Estimates, from a fitted model

For each compound: ML-estimated band gap [eV]; ML-estimated static dielectric constant ε(0); ML-estimated Debye θ [K]
HgPr2S4: 2.02 18.4 220
GaNb3.2Ta0.8Se8: 0.05 16.7 250
Cu2.03Zn1.04Ge0.528Sn0.132Si0.31Se4: 1.45 11.3 260
CsFe3H6Se2O14: 2.40 9.7 360
V2K2TbCsO8: 3.47 11.3 310
Lu0.6Tm0.4PO4: 8.29 8.3 490
Fe1.8V0.2O2Te: 0.92 17.4 300
FeAl2S4: 1.93 10.4 370